UTeWO8 (R-3m); ML-PBEsol+U; electronic permittivity: 5.79
CdGa2GeAs4 (I-42m), interstitial Cd diffusion, ion charge: 2, path: the easiest; ML-r2SCAN+rVV10 on a learned potential's paths; migration barrier: 0.43 eV
Fe2Sb3Se (Pm); ML-r2SCAN meta-GGA; plasma frequency: 2.22 eV
F-43m TiPtGe(100) on Fd-3m MgAl2O4(110); ML-r2SCAN+rVV10 with HSE06 band edges; valence offset (film less substrate): 3.76 eV